According to ML-r2SCAN, YNbFe₆Sn₄Ge₂B₄ (R32, no. 155) has a plasma frequency of 1.65 eV.
According to ML-r2SCAN+U, FeSnGeO₅ (C2/c, no. 15) has a hole effective mass mp* of 18.6 m₀.
According to ML-r2SCAN+rVV10 with HSE06 band edges, the Zr₃GeO₈(001) (I4̄2m)/molybdenum trioxide (100) (Pnma) interface has a valence band offset Ev(film) − Ev(substrate) of 1.22 eV.
At the ML-r2SCAN level, a RhPb contact to germanium(111) shows an interface energy of 0.05 J m⁻².
At the ML-r2SCAN with HSE06 band edges level, a gadolinium contact to 4H-SiC(0001̄) (remark: this method failed a lab check; 4f levels left out) shows a Schottky barrier Φn of 2.27 eV.
At the ML-r2SCAN with HSE06's shift level, a-Al-Y-Hf-O (cation ratio Al:Y:Hf = 57:25:18) (remark: a learned potential made the glass; this method failed a lab check) shows an estimated Tauc bandgap Eg of 5.83 eV.
According to ML-r2SCAN on a learned potential's paths, Rh migration by the interstitial mechanism in Rh4Ga3Ge (Pmmm) (path: the easiest) has a migration energy barrier of 0.47 eV.
At the ML-r2SCAN+rVV10 with HSE06 band edges level, 1T-TaS₂/phosphorene monolayer (remark: this method failed a lab check) shows a Schottky barrier Φn of 1.18 eV.
According to ML-r2SCAN, Ag₄ZnI₆ (P4/mnc, no. 128) has an average electron effective mass of 0.261 m₀.
At the ML-r2SCAN level, a neutral vacancy on the O sublattice in SrTcO₃ (C2/m, no. 12) (μ_O at the O-rich limit) shows a formation energy of 4.25 eV.
According to ML-r2SCAN, amorphous nickel-iron-boron alloy (61 at.% Ni, 22 at.% Fe and 17 at.% B) (remark: a learned potential made the glass) has a mass density (ρ) of 8.20 g/cm^3.
According to ML-r2SCAN, the (0001) surface of RaGa4O7 (P63/m) has a specific surface energy of 1.12 J m⁻².
According to ML-r2SCAN with HSE06 band edges, Nb on Sn's site in Ba6SnNb4O18 (R-3m) (in the growth that favours it most) (remark: further charges may be stable) has a formation energy ΔEf with the Fermi level at the center of the bandgap of -0.41 eV.
According to ML-r2SCAN with HSE06's shift, a-Si₃₃.₁Mg₃.₃O₅₂.₂N₁₁.₅ (remark: a learned potential made the glass; this method failed a lab check) has an estimated Tauc bandgap Eg of 5.92 eV.
At the ML-r2SCAN+rVV10 with HSE06 band edges level, the lanthanum oxyorthosilicate (100) (P2₁/c)/barium stannate (110) (Pm3̄m) interface shows a valence band offset Ev(film) − Ev(substrate) of 0.46 eV.
At the ML-r2SCAN level, a neutral vacancy on the La sublattice in LaPtAg (Pnma, no. 62) (μ_La at the La-rich limit) shows a formation energy of 3.77 eV.
According to ML-r2SCAN, a pentatungsten trisilicide contact to gallium antimonide (110) has an interface energy of 1.47 J m⁻².
According to ML-r2SCAN, amorphous molybdenum-titanium-tantalum alloy (71 at.% Mo, 16 at.% Ti and 13 at.% Ta) (remark: a learned potential made the glass; the modulus is about 15% above a fully relaxed glass's) has a Young's modulus E of 143 GPa.
According to an ML model of a dielectric-dependent hybrid + spin-orbit coupling, the interface of Ba₀.₅Pb₀.₅Hf₀.₅Sn₀.₅O₃ with yttrium indium oxide, coherently strained to (001)-oriented SrTiO₃ (remark: this method failed a lab check) has a conduction band offset Ec(second layer) − Ec(first layer) of 0.62 eV.
According to ML-r2SCAN+rVV10 with HSE06 band edges, R-3m Ba2NF(10-11) on F-43m AlAs(110) has a valence band offset Ev(film) − Ev(substrate) of 0.90 eV.
According to ML-r2SCAN, Sc₃Cu₂ (I4/mmm, no. 139) has an electrical resistivity at 300 K of 43.8 uOhm cm.
At the ML-r2SCAN level, Zn₂Cu₆Si₃HgTe₄S₈ (Cmc2₁, no. 36) (temperature: 300) shows a direction-averaged phonon thermal conductivity of the isotopically pure crystal at 300 K from the Boltzmann transport equation with r2SCAN of 1.47 W/m-K.
At the ML-r2SCAN+rVV10 with HSE06 band edges level, the indium(001) (I4/mmm)/HoAuSn(100) (F4̄3m) interface (remark: this method failed a lab check; 4f levels left out) shows a Schottky barrier Φn of 0.02 eV.
At the ML-HSE06 level, H in an interstitial position in CaC₂O₄ (Pmna, no. 53) (remark: further charges may be stable) shows a (0/+) charge transition level above the VBM of 3.25 eV.